trigonal RhPt7ErCe7 (#156) was studied in ML-r2SCAN, where its formation energy with SOC equals -1.13 eV atom⁻¹.
La6PdAu3 (P21/c) was studied in ML-r2SCAN, where its formation energy with SOC equals -0.69 eV atom⁻¹.